Surrogate-model predictions

a scandium (0001) coating on zinc tungstate (010) (wolframite type) was studied in ML-estimated r²SCAN+rVV10 (remark: this method failed a lab check: a work of adhesion's change between two substrates), where its work of separation equals 3.27 J/m².
I4122 CdAs2(110) on P42/mnm Bi2MgO6(101) was studied in ML-estimated r²SCAN+rVV10, where its work of separation equals 2.36 J/m².
the tetragonal yttrium disilicide (001)/cubic SrTl (100) interface was studied in ML-estimated r²SCAN+rVV10, where its work of separation equals 1.9 J/m².
Within ML-estimated r²SCAN+rVV10, Pmc21 AlInN2(100) [wurtzite (11-20)] on Pm-3m KMgF3(110) is found to have a work of separation of 1.47 J/m².
Pm-3m PaIr3(111) on P63/mmc Ti2GaN(0001) was studied in ML-estimated r²SCAN+rVV10, where its work of separation equals 5.79 J/m².
Within ML-estimated r²SCAN+rVV10, Pm-3m ScPt3(100) on Fd-3m LaPt2(111) is found to have a work of separation of 3.77 J/m².
the cubic thorium mononitride (111)/hexagonal vanadium phosphide (10$\bar{1}$0) interface was studied in ML-estimated r²SCAN+rVV10, where its work of separation equals 2.89 J/m².
the fcc copper (111)/orthorhombic palladium monogermanide (101) interface was studied in ML-estimated r²SCAN+rVV10, where its work of separation equals 2.76 J/m².
Within ML-estimated r²SCAN+rVV10, the pyrochlore-type lanthanum zirconate (110)/cubic ErNiSb (110) interface is found to have a work of separation of 0.96 J/m².
Within ML-estimated r²SCAN+rVV10, the face-centered cubic aluminum (111)/tetragonal Sr$_4$P$_2$O (001) interface (remark: this method failed a lab check: work of separation) is found to have a work of separation of 1.2 J/m².
the trigonal dititanium oxide (0001)/rhombohedral SmSI (0001) interface was studied in ML-estimated r²SCAN+rVV10 (remark: this method failed a lab check: work of separation), where its work of separation equals 1.25 J/m².
the orthorhombic diniobium carbide (100)/orthorhombic V$_3$B$_4$ (001) interface was studied in ML-estimated r²SCAN+rVV10, where its work of separation equals 4.8 J/m².
Cmcm HfTe5(010) on Pnma LaAsTe(101) was studied in ML-estimated r²SCAN+rVV10 (remark: this method failed a lab check: work of separation), where its work of separation equals 0.47 J/m².
Within ML-estimated r²SCAN+rVV10, the cubic Laves phase PrMg$_2$ (111)/trigonal IrGe$_4$ (0001) interface is found to have a work of separation of 3.2 J/m².
Within ML-estimated r²SCAN+rVV10, the tetragonal bismuth oxyselenide (101)/rhombohedral CuRhO$_2$ (01$\bar{1}$2) interface is found to have a work of separation of 1 J/m².
the cubic Ni$_3$Ge (100)/tetragonal Cr$_5$B$_3$ (001) interface was studied in ML-estimated r²SCAN+rVV10, where its work of separation equals 6.29 J/m².
Within ML-estimated r²SCAN+rVV10, the B2 TbZn (110)/L12 ScRh$_3$ (111) interface is found to have a work of separation of 3.44 J/m².
P-6m2 MoP(0001) on P-3m1 BaMg2Sb2(10-11) was studied in ML-estimated r²SCAN+rVV10 (remark: this method failed a lab check: work of separation), where its work of separation equals 1.9 J/m².
Within ML-estimated r²SCAN+rVV10, the antifluorite diiridium phosphide (110)/cubic manganese selenide (100) interface (remark: this method failed a lab check: work of separation) is found to have a work of separation of 1.63 J/m².
the A15 Nb$_3$Au (100)/cubic TmMg (100) interface was studied in ML-estimated r²SCAN+rVV10, where its work of separation equals 3.45 J/m².
the tetragonal SrGa$_4$ (112)/cubic gallium antimonide (100) interface was studied in ML-estimated r²SCAN+rVV10 (remark: this method failed a lab check: work of separation), where its work of separation equals 1.21 J/m².
Within ML-estimated r²SCAN+rVV10, the cubic titanium carbide (100)/C15 PrPt$_2$ (110) interface is found to have a work of separation of 2.65 J/m².
the hexagonal Ru$_7$B$_3$ (0001)/tetragonal dimolybdenum boride (101) interface was studied in ML-estimated r²SCAN+rVV10, where its work of separation equals 5.35 J/m².
the fcc copper (111)/tetragonal iron platinum (100) interface was studied in ML-estimated r²SCAN+rVV10, where its work of separation equals 3.44 J/m².
P-3m1 CaI2(0001) on R3m BaTiO3(11-20) was studied in ML-estimated r²SCAN+rVV10, where its work of separation equals 0.27 J/m².
the hexagonal cadmium (0001)/rhombohedral Bi$_3$Se$_4$ (0001) interface was studied in ML-estimated r²SCAN+rVV10, where its work of separation equals 0.4 J/m².
Within ML-estimated r²SCAN+rVV10, the monoclinic Ti$_8$Se$_3$ (001)/cubic gallium arsenide (110) interface (remark: this method failed a lab check: work of separation) is found to have a work of separation of 1.86 J/m².
Within ML-estimated r²SCAN+rVV10, the tetragonal cobalt distannide (101)/cubic SrMg (100) interface is found to have a work of separation of 1.76 J/m².
the body-centered cubic niobium (110)/orthorhombic yttrium orthoaluminate (100) interface was studied in ML-estimated r²SCAN+rVV10 (remark: this method failed a lab check: work of separation), where its work of separation equals 1.95 J/m².
the hexagonal Hf$_3$Al$_3$C$_5$ (0001)/cubic germanium telluride (110) interface was studied in ML-estimated r²SCAN+rVV10 (remark: this method failed a lab check: work of separation), where its work of separation equals 1.9 J/m².
the tetragonal bismuth oxyselenide (101)/cubic lanthanum nitride (100) interface was studied in ML-estimated r²SCAN+rVV10, where its work of separation equals 1.1 J/m².
Fm-3m PbSe(100) on Fm-3m ZrO2(111) was studied in ML-estimated r²SCAN+rVV10, where its work of separation equals 0.49 J/m².